Properties predicted by machine learning for possibly hypothetical materials (not simulated directly)

[ML-DFT (r2SCAN)] Ba2Sr7Cr8P2O38 [P1]: me* = 29 m0
[ML-DFT (r2SCAN)] Cs2RbVO4 [P2_1/m, No. 11]: me* = 2.33 m0
[ML-r2SCAN+rVV10] CsDyCdTe3 [Cmcm, No. 63]: me* = 0.57 m0
[ML-DFT (r2SCAN)] SrO2 [P1]: me* = 1.32 m0
[ML-DFT (r2SCAN)] ScSbO4 [P2_1/c, No. 14]: me* = 0.48 m0
[ML-DFT (r2SCAN)] RbGeF5 [P4/mmm, No. 123]: me* = 0.68 m0
[ML-hybrid DFT (HSE06)] SrMg6S8 [R-3]: me* = 1.11 m0
[ML-r2SCAN+U] Bi3V(PO4)2 [P-1, No. 2]: me* = 2.57 m0
[ML-r2SCAN+U] CaGaMgO5 [C2/c, No. 15]: me* = 4.2 m0
[ML-r2SCAN+U] TeVTc2O6 [R3]: me* = 5.1 m0
[ML-r2SCAN+U+rVV10] TiCo2Cu2At6Br5 [P-1, No. 2]: me* = 7.2 m0
[ML-DFT (r2SCAN)] Li6LaAs3 [R-3m, No. 166]: me* = 0.46 m0
[ML-r2SCAN+rVV10] Rb2NbBr2Cl4 [Fmmm, No. 69]: me* = 2.19 m0
[ML-HSE06 with spin-orbit coupling where it matters, over all directions] Cd2NiTe2Pt2S9 [Pmn2_1, No. 31], carriers: both: me* = 0.77 m0
[ML-r2SCAN+rVV10] Cd(SeH)Cl [Pmn2_1, No. 31]: me* = 0.274 m0
[ML-r2SCAN+rVV10] RbTlCdBr4 [P21/m]: me* = 0.76 m0
[ML-r2SCAN+rVV10] Tl3SbAs2Se4S2 [R-3m]: me* = 0.209 m0
[ML-r2SCAN+U] CaMn2F6 [C2/c, No. 15]: me* = 0.57 m0
[ML-r2SCAN+rVV10] ordered Sr2PI0.5Cl0.5 [P2/m, No. 10]: me* = 0.46 m0
[ML-r2SCAN+rVV10] SbSCl (antimony sulfochloride) [Pnma, No. 62]: me* = 0.48 m0
[ML-r2SCAN+rVV10] Rb2BeSe2 [Ibam, No. 72]: me* = 0.28 m0
[ML-r2SCAN+rVV10] ordered Cs0.2Li0.8H [Immm, No. 71]: me* = 0.59 m0
[ML-DFT (r2SCAN)] BaBeGeO4 [C2, No. 5]: me* = 0.48 m0
[ML-DFT (r2SCAN)] ordered Rb0.5Na0.5BiMo2O8 [C2/c, No. 15]: me* = 3.4 m0
[ML-r2SCAN+rVV10] C36H30Ge2O2 [P-1, No. 2]: me* = 5.0 m0
[ML-DFT (r2SCAN)] CaAsO3 [P1]: me* = 1.71 m0
[ML-DFT (r2SCAN)] ordered Cs0.75Li0.25Pb [Cmcm, No. 63]: me* = 0.42 m0
[ML-r2SCAN+rVV10] C12H12Ir2N4 [P2/c]: me* = 4.1 m0
[ML-r2SCAN+rVV10] TlPbLaBr6 [P-31c]: me* = 11.0 m0
[ML-DFT (r2SCAN)] Er2Be2GeO7 [P-421m]: me* = 0.49 m0
[ML-r2SCAN+rVV10] PaOSCl [R3m, No. 160]: me* = 9.0 m0
[ML-r2SCAN+rVV10] Bi2Pb2Se5 [P-3m1, No. 164]: me* = 0.210 m0